ML-r2SCAN+rVV10 predicts that Ca₄V₂WO₁₀F₄ (P3, trigonal) has a mh* of 9.1 m_e.
ML-r2SCAN+U predicts that Cs₂Ga₃Co₇Cl₄F₂₃ (P2₁2₁2₁, orthorhombic) has a mh* of 23.6 m_e.
ML-r2SCAN+U predicts that Nb2Cr2Sn2SbO12 (Pna21) has a mh* of 4.5 m_e.
ML-r2SCAN+rVV10 gives Tl₃Sr₂USe₆ (C2/c, monoclinic) a mh* of 1.23 m_e.
ML-r2SCAN+U+rVV10 predicts that Cs₂MnFeAgBr₈ (P2₁/c, monoclinic) has a mh* of 1.62 m_e.
ML-r2SCAN predicts that Rb₂WO₃(TeO₃) (P4̄3m, cubic) has a mh* of 2.75 m_e.
ML-r2SCAN+U gives BiPb₂MoF₈ (P2/m, monoclinic) a mh* of 3.7 m_e.
ML-r2SCAN+U gives AgY₃O₈ (C2/m, monoclinic) a mh* of 2.37 m_e.